Estimates for ideal, clean interfaces

surrogate r2SCAN+rVV10 gives Pm-3m YB6(110) on Pnma SnS(100) (remark: this method failed a lab check: work of separation) a work of separation of 0.9 J/m².
surrogate r2SCAN+rVV10 predicts that the Sr(111)/MoN-terminated MoN(112̄0) interface (remark: this method has passed no lab check, and failed one on pairs that react) has a work of separation of 2 J/m².
surrogate r2SCAN+rVV10 predicts that Cmce Bi₂TeO₆(010) on top of Cmcm Gd₃NbO₇(010) has a work of separation of 1.9 J/m².
surrogate r2SCAN+rVV10 gives P4/mcc NbTe₄(110) on top of I4̄2d CuInS₂(110) (remark: this method failed a lab check: work of separation) a work of separation of 0.4 J/m².
surrogate r2SCAN+rVV10 gives P4/nmm HfSiS(001) on top of P6₃/mmc AuSn(101̄0) a work of separation of 0.5 J/m².
surrogate r2SCAN+rVV10 predicts that Pm3̄m NiAl(111) on top of P6₃/mmc GaS(0001) (remark: this method failed a lab check: work of separation) has a work of separation of 0.9 J/m².
surrogate r2SCAN+rVV10 predicts that Pm3̄n Mo₃Ge(111) on top of Fm3̄m SrF₂(111) (remark: this method failed a lab check: work of separation) has a work of separation of 1.4 J/m².
surrogate r2SCAN+rVV10 predicts that Fm-3m LuS(100) on R-3m KLuS2(10-11) (remark: this method failed a lab check: work of separation) has a work of separation of 0.5 J/m².
surrogate r2SCAN+rVV10 predicts that I4/m Zr₅Te₄(110) on top of Fm3̄m SrS(100) (remark: this method failed a lab check: work of separation) has a work of separation of 0.5 J/m².
surrogate r2SCAN+rVV10 predicts that Fm3̄m BaS(100) on top of P6₃/mmc SrAgP(101̄2) has a work of separation of 0.8 J/m².
surrogate r2SCAN+rVV10 gives Pm3̄m BaSnO₃(100) on top of R3̄m NiCl₂(0001) a work of separation of 0.4 J/m².
surrogate r2SCAN+rVV10 gives Pm3̄m ScRh₃(110) on top of Fm3̄m Pb(110) a work of separation of 2.9 J/m².
surrogate r2SCAN+rVV10 predicts that Pm3̄m LaMg(110) on top of I4/m Hf₅Te₄(110) has a work of separation of 1.3 J/m².
surrogate r2SCAN+rVV10 predicts that Pm-3m LaSn3(111) on Pnma LaYO3(110) (remark: this method failed a lab check: work of separation) has a work of separation of 0.9 J/m².
surrogate r2SCAN+rVV10 gives Fm3̄m Cs₂PbCl₆(100) on top of P4₁2₁2 SiO₂(001) a work of separation of 1.3 J/m².
surrogate r2SCAN+rVV10 gives the Pd(111)/baddeleyite-structured HfO₂(001) interface (remark: this method failed a lab check: a work of adhesion's change between two substrates) a work of separation of 1.4 J/m².
surrogate r2SCAN+rVV10 predicts that Im3̄m Li(100) on top of R3̄m BaGeF₆(011̄2) (remark: this method failed a lab check: work of separation) has a work of separation of 1.1 J/m².
surrogate r2SCAN+rVV10 gives the Cu₃Au(111)/AlF₃(011̄2) interface (remark: this method failed a lab check: a work of adhesion's change between two substrates) a work of separation of 0.4 J/m².
surrogate r2SCAN+rVV10 predicts that Pnma Co₂Si(100) on top of Pm3̄m MgAu(110) has a work of separation of 2.8 J/m².
surrogate r2SCAN+rVV10 predicts that Pm-3m LuMg(100) on Pm-3n Nb3Te(111) has a work of separation of 3.1 J/m².
surrogate r2SCAN+rVV10 gives Fm-3m PbSe(110) on P-4m2 CdZnTe2(112) [zincblende (110)] a work of separation of 0.7 J/m².
surrogate r2SCAN+rVV10 gives R3̄m KPrO₂(101̄4) on top of Immm CsS(010) a work of separation of 0.3 J/m².
surrogate r2SCAN+rVV10 predicts that C2/m Pt3Si(11-1) on Pnnm FeSe2(001) (remark: this method failed a lab check: work of separation) has a work of separation of 2.2 J/m².
surrogate r2SCAN+rVV10 predicts that the Mo(110)/LaInO₃(100) interface (remark: this method failed a lab check: a work of adhesion's change between two substrates) has a work of separation of 2.5 J/m².